Rough figures, taken from calculations and perturbed at random

{"formula": "ferroelectric orthorhombic HfO2", "case": "defect pair of a Zr-on-Hf substitution and a La-on-Hf substitution", "xc": "approximate HSE06", "remark": "the host may rearrange around La_Hf–Zr_Hf(+1)", "(+1/0) defect level above the top of the valence band [eV]": 0.02}
{"formula": "4H-SiC", "sg": "P63mc", "case": "B on C's site next to Sc on Si's site", "xc": "approximate HSE06", "remark": "B_C–Sc_Si can rearrange into a lower defect", "(−1/−2) defect level above the top of the valence band [eV]": 2.39}